| crystal | space group | theory | Ranganathan–Ostoja-Starzewski anisotropy index |
|---|---|---|---|
| Nb₃SeB₇ | #63 | ML-DFT (r2SCAN) | 1.2 |
| InCrWO6 | P-31c | ML-r²SCAN+U | 0.3 |